Please note that all values here are machine-learned estimates of the indicated method's results, not actual calculations or measurements. Some random noise has been added.

Going by ML-predicted HSE06 hybrid DFT, the binding energy (positive if they attract) (between neutral defects) for Na on Ge's site next to interstitial Mn in diamond-cubic Ge (Fd-3m) should be 2.7 eV.
We consider a ruthenium interstitial paired with a substitutional manganese atom (Ru_i–Mn_Ge) in germanium, for which the ML-predicted HSE06 hybrid DFT association energy (isolated defects minus complex) for neutral pair from neutral constituents is about 2.38 eV.
Note on the In3V cluster in Si after capturing interstitial W: interstitial detachment energy (cost of moving the added interstitial far from the cluster, all species neutral) with ML-predicted HSE06 hybrid DFT is 1.7 eV.
Question: For fluorine in an interstitial position adjacent to hafnium in an interstitial position (F_i–Hf_i) in diamond-cubic germanium (Fd-3m), what is the complex binding energy (neutral pair from neutral constituents, energy cost of separating the pair) in ML-predicted HSE06 hybrid DFT? Answer: about 1.8 eV.
Within the ML-predicted HSE06 hybrid DFT approximation, the incremental binding energy (separate cluster and interstitial minus the combined complex, all neutral) for germanium containing the Ag interstitial attached to a vacancy decorated with two Te on adjacent substitutional sites takes the value 2.7 eV.
System: one N atom in an interstitial position held at a vacant site bordered by four Sn in substitutional positions in Si (remark: all defects neutral); functional: ML-predicted HSE06 hybrid DFT; incremental interstitial binding energy: 2.3 eV.
Next is the Ta-S pair (Ta_i–S_Ge) in diamond-cubic germanium (Fd-3m, #227), where ML-predicted HSE06 hybrid DFT puts the complex binding energy (isolated defects minus complex) for neutral pair from neutral constituents at about 1.9 eV.
Estimated binding energy of the complex (positive means attraction) for neutral pair from neutral constituents for Pt_Si-Al_i in elemental silicon (ML-predicted HSE06 hybrid DFT): 2.19 eV.
The value we adopt for the ML-predicted HSE06 hybrid DFT binding energy (neutral pair from neutral constituents, positive if bound) of a tungsten interstitial defect adjacent to a substitutional nitrogen dopant in germanium is about 3.18 eV.
For the association energy for neutral defects (positive = bound) of P_Ge–As_Ge in germanium, ML-predicted HSE06 hybrid DFT yields 0.30 eV.
Evaluating the binding energy Eb (neutral defects, energy cost of separating the pair) for substitutional Mg adjacent to the vanadium interstitial in Ge with ML-predicted HSE06 hybrid DFT gives 2.0 eV.
In ML-predicted HSE06 hybrid DFT, the binding energy (positive if they attract) (between neutral defects) associated with the hafnium–ruthenium complex (Hf_i–Ru_i) in zinc-blende Si0.5Ge0.5 (ordered mixed crystal) is 1.5 eV.
With ML-predicted HSE06 hybrid DFT, the pairing energy for neutral defects (energy released on pairing) for interstitial B adjacent to interstitial vanadium in Si-I is 2.00 eV.
With exchange and correlation described by ML-predicted HSE06 hybrid DFT, the binding energy for neutral pair from neutral constituents (positive if bound) for a gallium–tungsten defect pair (Ga_Si–W_Si) in diamond cubic silicon is -0.3 eV.
For the binding energy of the added interstitial for a vacancy with two S on neighbouring lattice sites in diamond-cubic Ge (Fd-3m) with one Fe atom in an interstitial position attached (remark: all defects neutral), the ML-predicted HSE06 hybrid DFT value is about 2.89 eV.
In this work, the trapping energy (energy released when the neutral cluster binds one more neutral interstitial) for the vacancy-dopant cluster Se3V in diamond cubic Si (Fd-3m) after capturing one Al atom in an interstitial position at the ML-predicted HSE06 hybrid DFT level is about 2.5 eV.
Applied to the Hf<sub>i</sub>–O<sub>i</sub> pair in zinc-blende SiGe (an ordered alloy), ML-predicted HSE06 hybrid DFT gives the binding energy of the complex for neutral defects (isolated defects minus complex) as 1.1 eV.
